Estimates for ideal, clean interfaces

{"formula": "Sn (101) on top of Hf3Si2 (100)", "xc": "ML-predicted r2SCAN+rVV10", "work of separation [J/m²]": 2.6}
{"formula": "Ti2GaN (0001) on top of Bi3Se4 (0001)", "xc": "ML-predicted r2SCAN+rVV10", "work of separation [J/m²]": 3.4}
{"formula": "MnAs (10-10) on top of ScRh3 (100)", "xc": "ML-predicted r2SCAN+rVV10", "work of separation [J/m²]": 3.2}
{"formula": "MnGa (001) on top of ZrOS (110)", "xc": "ML-predicted r2SCAN+rVV10", "remark": "this method failed a lab check: work of separation", "work of separation [J/m²]": 1.9}
{"formula": "Ca2PI (10-14) on top of Ca4P2O (001)", "xc": "ML-predicted r2SCAN+rVV10", "work of separation [J/m²]": 1.2}
{"formula": "ScSb (100) on top of MnPt (101)", "xc": "ML-predicted r2SCAN+rVV10", "work of separation [J/m²]": 2.2}
{"formula": "Rh (110) on top of Ge (110)", "xc": "ML-predicted r2SCAN+rVV10", "remark": "this method failed a lab check: work of separation", "work of separation [J/m²]": 4}
{"formula": "ScNi2 (111) on top of Sn (110)", "xc": "ML-predicted r2SCAN+rVV10", "work of separation [J/m²]": 2.7}
{"formula": "Hf3Al3C5 (0001) on top of Ag3AsSe3 (11-20)", "xc": "ML-predicted r2SCAN+rVV10", "remark": "this method failed a lab check: work of separation", "work of separation [J/m²]": 1.9}
{"formula": "Mg (0001) on top of InGaP2 (100) [zincblende (110)]", "xc": "ML-predicted r2SCAN+rVV10", "remark": "this method failed a lab check: work of separation", "work of separation [J/m²]": 1.2}
{"formula": "trigonal SiO2 (10-10) on top of BaNiO3 (10-10)", "xc": "ML-predicted r2SCAN+rVV10", "work of separation [J/m²]": 2.4}
{"formula": "Ca (100) on top of PaIr3 (110)", "xc": "ML-predicted r2SCAN+rVV10", "work of separation [J/m²]": 3.5}
{"formula": "RbTbSe2 (10-11) on top of SiO2 (100) [P4_12_12]", "xc": "ML-predicted r2SCAN+rVV10", "work of separation [J/m²]": 1.7}
{"formula": "CsBr (110) on top of LaLuO3 (100)", "xc": "ML-predicted r2SCAN+rVV10", "work of separation [J/m²]": 0.7}
{"formula": "Os (10-11) on top of CuAu3 (111)", "xc": "ML-predicted r2SCAN+rVV10", "work of separation [J/m²]": 3.9}
{"formula": "Cmcm Pd3S(111) on P4/mmm TiAl(001)", "xc": "ML-predicted r2SCAN+rVV10", "work of separation [J/m²]": 4.6}